- BaMg₅As₄ (C2/m): ML-r2SCAN+rVV10 splitting of the top two valence bands 0.442 eV
- CuAl₅Se₈ (R3̄), temperature: 300 K: ML-r2SCAN+rVV10 κL,c 3.7 W/(m K)
- C₁₆H₂₄Br₄N₂Zn (P1): ML-DFT-HSE06 estimated band-gap energy (incl. SOC) 4.23 eV
- SrTbGa₃NiAu₆ (Fmm2): ML-DFT-r2SCAN reflectance at 633 nm 65.3 %
- Y3Au2In3Ge (P-62m): ML-DFT-r2SCAN reflectance at 650 nm 56.6 %
- PtZrTeS₆ (P1): ML-r2SCAN+rVV10 estimated Eg (direct) 1.17 eV
- LiCd2GaS4 (I-42m): ML-r2SCAN+rVV10 density ρ 3.98 g cm⁻³
- LaMg₂MoN₄ (Pmn2₁): ML-r2SCAN shifted to the HSE06 gap refractive index n in the crystallographic c direction at λ = 589 nm 2.42
- Be₄B/CdZnTe₂(001) metal-semiconductor junction: ML-r2SCAN with HSE06 band edges (remark: this method failed a lab check) hole injection barrier 0.97 eV
- Ni₆CoRu (P3̄1m): ML-DFT-r2SCAN K 223 GPa
- BaBi₂ (Cmcm): ML-r2SCAN+rVV10 elastic anisotropy index Aᵁ 0.55
- BaSe (Pnma), Cs_Ba: ML-r2SCAN+rVV10 with HSE06 band edges (remark: further charges may be stable) acceptor level (0/1−) below Ec 2.25 eV
- Sc₁₆Sn₇BSe₃₂ (P4̄3m): ML-HSEsol density ρ 4.72 g cm⁻³
- Sb₃NbO₄(PO₄)₄ (P4), neutral v_O: ML-DFT-r2SCAN total magnetic moment change ΔM upon vacancy formation -0.001 μ_B
- ZnSn₂S₄ (C2/m): ML-r2SCAN+rVV10 phonon free energy at 600 K -168 meV atom⁻¹
- Pd₅CoZn₄ (P4/mmm): ML-DFT-r2SCAN resistivity–mean free path product along the best axis 11.2 ×10⁻¹⁶ Ω m²
- Zr₂GePtS₄O₄ (Cmc2₁): ML-r2SCAN+rVV10 and r2SCAN mean energy of the longitudinal polar phonons 50.3 meV
- Si₃ZrO₈ (P1), Al_Si, growth conditions giving the lowest defect formation energy: ML-r2SCAN with HSE06 band edges (remark: further charges may be stable) defect formation energy ΔHD,q (q = 0, EF = EV) 2.02 eV
- Hf₃Ga₂SnBi₂O₁₄ (I4̄m2): ML-DFT-r2SCAN largest thickness-shear coupling k² 2.6 %
- Li₃B₄O₆N (Cc): ML-r2SCAN shifted to the HSE06 gap lowest photon energy with direct absorption coefficient α_dir ≥ 10 μm⁻¹ 9.08 eV
- Sr₂Ag₃CdS₄ (P4̄m2): ML-r2SCAN+rVV10 N(EF) including spin-orbit coupling 0.121 per eV per atom
- Ho₃SbS₆ (Cm): ML-DFT-HSE06 (remark: 4f levels left out) estimated direct band gap with SOC 2.12 eV
- CsAgI2 (C2/c): ML-r2SCAN shifted to the HSE06 gap lowest photon energy with direct absorption coefficient α_dir ≥ 10 μm⁻¹ 4.47 eV
- La₃SiO₅ (P6₃mc): ML-DFT-r2SCAN constant-volume specific heat capacity at 298 K 0.352 J/(g K)